Surrogate-model predictions

Calculations on bcc V(111) with a fcc Au(111) overlayer with estimated r2SCAN+rVV10 yield an ideal work of separation (W_sep) of 3.57 J/m2. With estimated r2SCAN+rVV10, we obtain for cubic BaF2(110) with a delafossite PtCoO2(01-12) overlayer (remark: this method failed a lab check: work of separation) an ideal work of separation (W_sep) of 0.75 J/m2. With estimated r2SCAN+rVV10, we obtain for hexagonal WSe2(0001) with a 1:2 ordered perovskite Ba3MgNb2O9(01-11) overlayer an ideal work of separation (W_sep) of 0.53 J/m2. With estimated r2SCAN+rVV10, we obtain for monoclinic Te2O5(001) with a MAX-phase Ti2AlN(0001) overlayer (remark: this method failed a lab check: work of separation) an ideal work of separation (W_sep) of 3.98 J/m2. With estimated r2SCAN+rVV10, we obtain for Fm-3m YSb(100) on Pm-3m LaCd(100) an ideal work of separation (W_sep) of 1.4 J/m2. With estimated r2SCAN+rVV10, we obtain for CoAl(110) in contact with N-terminated TaN(10−12) (tungsten carbide structure) (remark: this method has passed no lab check, and failed one on pairs that react) a separation work of 2.43 J/m2. Calculations on I4/mcm W2B(001) on Pm-3m MgAu(111) with estimated r2SCAN+rVV10 yield an ideal work of separation (W_sep) of 3.22 J/m2. With estimated r2SCAN+rVV10, we obtain for P63/mmc Co(10-11) on Cmcm CaAg(111) an ideal work of separation (W_sep) of 2.43 J/m2. With estimated r2SCAN+rVV10, we obtain for hexagonal Nb3Se4(10-10) with a hexagonal Y5Ge3(10-10) overlayer an ideal work of separation (W_sep) of 2.09 J/m2. With estimated r2SCAN+rVV10, we obtain for Im-3m Cr(100) on I-42m Cu2ZnSiTe4(001) (remark: this method failed a lab check: work of separation) an ideal work of separation (W_sep) of 1.8 J/m2. Calculations on cubic Laves phase PrPt2(100) with a rhombohedral Sb(0001) overlayer with estimated r2SCAN+rVV10 yield an ideal work of separation (W_sep) of 1.79 J/m2. With estimated r2SCAN+rVV10, we obtain for orthorhombic SnS(100) with a wurtz-stannite Cu2HgSiSe4(010) overlayer an ideal work of separation (W_sep) of 0.31 J/m2. With estimated r2SCAN+rVV10, we obtain for tetragonal WSi2(110) with a trigonal Ni2In3(0001) overlayer an ideal work of separation (W_sep) of 2.28 J/m2. Calculations on Im-3m Ta(100) on P63/mmc V2AlC(0001) with estimated r2SCAN+rVV10 yield an ideal work of separation (W_sep) of 4.47 J/m2. With estimated r2SCAN+rVV10, we obtain for Fm-3m Ir(110) on Pnma Ca3SiO(100) (remark: this method failed a lab check: work of separation) an ideal work of separation (W_sep) of 2.95 J/m2. With estimated r2SCAN+rVV10, we obtain for TiSi2(010) [Fddd] with a cubic FeNi3(111) overlayer an ideal work of separation (W_sep) of 3.81 J/m2.